Rough figures, taken from calculations and perturbed at random

α-aluminum(III) oxide [R-3c], C incorporated on the Al sublattice next to Hf incorporated on the Al sublattice (C_Al–Hf_Al) | approximate HSE06 (remark: C_Al–Hf_Al(-3) has rearranged away from the named sites; the host may rearrange around C_Al–Hf_Al(-3); C_Al–Hf_Al(-4) can rearrange into a lower defect; C_Al–Hf_Al(-4) has rearranged away from the named sites; the host may rearrange around C_Al–Hf_Al(-4); C_Al–Hf_Al(-4) may not be converged) | transition level above valence band (-3/-4) 6.43 eV
monoclinic ordered Hf₀.₅Zr₀.₅O₂ [Pc], Y incorporated on the Zr sublattice (Y_Zr), compositionally ordered alloy | approximate HSE06 | transition level above valence band (0/-1) 0.27 eV
HfO2 [Pca21], Mg on Hf's site next to Ti on Hf's site | approximate HSE06 (remark: the host may rearrange around Mg_Hf–Ti_Hf(0)) | transition level above valence band (0/-2) 1.78 eV
monoclinic zirconium(IV) oxide, Ga incorporated on the Zr sublattice next to Ge incorporated on the Zr sublattice (Ga_Zr–Ge_Zr) | approximate HSE06 (remark: the host may rearrange around Ga_Zr–Ge_Zr(+1)) | transition level above valence band (+1/0) 1.02 eV